At the ML model of a dielectric-dependent hybrid with spin–orbit coupling level, the interface of Ba0.5Pb0.5Hf0.25Sn0.75O3 with PbHfO3 on a (001) LaAlO3 substrate (remark: this method failed a lab check) shows a VBO (Ba0.5Pb0.5Hf0.25Sn0.75O3 − PbHfO3) of -0.60 eV.
At the ML-HSE06 level, Fe2Te [P-3m1, no. 164] shows a predicted band gap of 0.00 eV.
According to ML-r2SCAN, the (110) surface of Zr10Ta3V2Zn5 [Cm] has a WF of 3.70 eV.
At the ML-HSE06 level, the point defect N_O in Ge6SiO8 [P63mc, no. 186] (remark: further charges may be stable) shows a (0/-) charge transition level above the VBM of 0.89 eV.
At the ML-r2SCAN+U level, Mn2Ni3Pb4F18 [C2/m] shows a heat of formation of -2.59 eV/atom.
At the ML-HSE06 level, a (10-10)-oriented surface of cesium hexafluoroiridate(IV) (Cs2IrF6) [P-3m1, no. 164] (from the bulk band edges) shows a valence band maximum below the vacuum level of 6.00 eV.
At the ML-r2SCAN level, Mg2GaAlO5 [Ima2, no. 46] shows an ε∞ of 3.19.
At the ML-r2SCAN and r2SCAN+rVV10 level, thallium metaphosphate (TlPO3) [R-3, no. 148] shows an ε∞ of 3.38.
According to ML-r2SCAN and r2SCAN+rVV10, YPO4 [P-1] has a static dielectric constant κ of 9.3.
According to ML-RPBE, HfTa11C6(10-10) surface [P31m, no. 157] has a DFT-RPBE adsorption energy E_ads of S of -3.26 eV.
According to ML-r2SCAN with hybrid band edges, the a-Ga2Sn2Te7/4H-SiC interface (remark: a learned potential made the glass; this method failed a lab check) has a CBO (Ga2Sn2Te7 − 4H-SiC) of 0.28 eV.
According to ML-r2SCAN+rVV10, AlTl5AgBr9Cl [C2, no. 5] has an average electron effective mass of 4.9 m_e.
At the ML-r2SCAN+rVV10 with HSE06 band edges level, Ta(110) on PbF2(111) (fluorite structure) shows an n-type Schottky barrier height of 2.26 eV.
According to ML-r2SCAN+rVV10, amorphous Ga41Zn30S29 oxide (remark: a learned potential made the glass) has a density (d) of 4.25 g/cm3.
At the ML-r2SCAN level, Nb3O7F [Cmm2, no. 35] shows a compression modulus of 208 GPa.
At the ML-r2SCAN level, the neutral point defect Va_Ge in Y2Zn6Ge3 [P-62m, no. 189] (Ge-rich chemical potentials) shows an E_f of 1.71 eV.
At the ML-r2SCAN level, the (100) surface of Ag2SnSiS4 [Ama2] shows a valence band maximum below the vacuum level of 5.66 eV.
According to ML-r2SCAN, amorphous Al38Hf32Fe30 oxynitride with 50% N (remark: a learned potential made the glass) has a low-frequency dielectric constant of 16.9.
According to ML-r2SCAN, Na2Sc7InSi21Os7 [R3m, no. 160] has a Drude plasma frequency of 1.88 eV.
At the ML-r2SCAN level, the neutral point defect Va_Ca in Ca2C2(C2) [C2/m, no. 12] (Ca-rich chemical potentials) shows an E_f of 4.77 eV.
At the ML-r2SCAN+rVV10 level, a film of cubic HfO2 (111) on SiSe2 (100) (remark: this method failed a lab check) shows an interfacial work of separation of 0.28 J/m².
At the ML-r2SCAN level, Mg3Be4CO2N2 [R-3m, no. 166] shows a compression modulus of 195 GPa.
According to ML-r2SCAN, amorphous Ni50Mo36Zr14 oxide (remark: a learned potential made the glass) has a low-frequency dielectric constant of 14.2.
At the ML-r2SCAN with HSE06 band edges level, the point defect Ba_Bi in BaBi2Ga4O10 [P21/c, no. 14] (remark: further charges may be stable) shows a (0/-) charge transition level above the VBM of 1.33 eV.
According to ML-r2SCAN, FrAs4O6Cl [P6/mmm, no. 191] has an average electron effective mass of 0.62 m_e.
At the ML-HSE06 level, Fe2AlF6 [Pnnm] shows a predicted band gap of 3.27 eV.
At the ML-r2SCAN+rVV10 level, a film of TiC (100) on TaS3 (10-2) (remark: this method failed a lab check) shows an interfacial work of separation of 0.48 J/m².
At the ML-r2SCAN+rVV10 level, Pb (001) deposited on Al-ended AlB2 (10−14) (aluminium diboride structure) (remark: this method failed a lab check) shows an interfacial work of separation of 1.09 J/m².
At the ML-r2SCAN+rVV10 level, a film of ScAl3C3 (0001) on CuInSe2 (101) (remark: this method failed a lab check) shows an interfacial work of separation of 1.74 J/m².
According to ML-r2SCAN+D3, a-S46As33Si17Ga4 (remark: a learned potential made the glass) has a predicted band gap excluding tail states of 2.00 eV.
At the ML-PBEsol level, Bi2Sb3(13-1) surface [Cm, no. 8] shows a γ_surf of 0.41 J/m².
At the ML-r2SCAN level, c-BN (001) contacted by Sr5Ge3 shows an interfacial energy of 3.65 J/m².